{"formula": "orthorhombic HfSi2Mo3O15", "sg": "Pmc21", "xc": "ML-r²SCAN", "gap slope with pressure [meV/GPa]": 5}
{"formula": "Ge16H14CdN4O2Se2", "sg": "P21/c", "xc": "ML-r2SCAN+rVV10", "gap slope with pressure [meV/GPa]": -70}
{"formula": "orthorhombic CaZn2Ge2PbO9", "sg": "Pnma", "xc": "ML-r²SCAN", "gap slope with pressure [meV/GPa]": 21}
{"formula": "monoclinic Sn3GePdSe4S5", "sg": "C2/m", "xc": "ML-r2SCAN+rVV10", "gap slope with pressure [meV/GPa]": -95}
{"formula": "orthorhombic MgB5O7F3", "sg": "Cmc21", "xc": "ML-r²SCAN", "gap slope with pressure [meV/GPa]": 95}
{"formula": "trigonal Ba3Sc2WO9", "sg": "P-3m1", "xc": "ML-r²SCAN", "gap slope with pressure [meV/GPa]": -2}
{"formula": "AlTaWO7", "sg": "P1", "xc": "ML-r²SCAN", "gap slope with pressure [meV/GPa]": 4}
{"formula": "triclinic Cu7F18", "sg": "P-1", "xc": "ML-r2SCAN+U", "gap slope with pressure [meV/GPa]": -9}
{"formula": "tetragonal CaMnGe", "sg": "P4/nmm", "xc": "ML-r2SCAN+rVV10", "gap slope with pressure [meV/GPa]": -32}
{"formula": "AgMgInSe3", "sg": "Cm", "xc": "ML-r2SCAN+rVV10", "gap slope with pressure [meV/GPa]": 43}
{"formula": "orthorhombic BeZnSe2", "sg": "Pna21", "xc": "ML-r2SCAN+rVV10", "gap slope with pressure [meV/GPa]": 71}
{"formula": "orthorhombic BaTeS7", "sg": "Cmcm", "xc": "ML-r2SCAN+rVV10", "gap slope with pressure [meV/GPa]": -128}
{"formula": "orthorhombic Sr3GeO4", "sg": "Pmm2", "xc": "ML-r2SCAN+rVV10", "gap slope with pressure [meV/GPa]": -16}
{"formula": "tetragonal MnGeAsO6", "sg": "P42nm", "xc": "ML-r2SCAN+U", "gap slope with pressure [meV/GPa]": 13}
{"formula": "KLi3S2", "sg": "C2", "xc": "ML-r²SCAN", "gap slope with pressure [meV/GPa]": 107}
{"formula": "monoclinic C12H12Br2N4O3", "sg": "Pc", "xc": "ML-r2SCAN+rVV10", "gap slope with pressure [meV/GPa]": -88}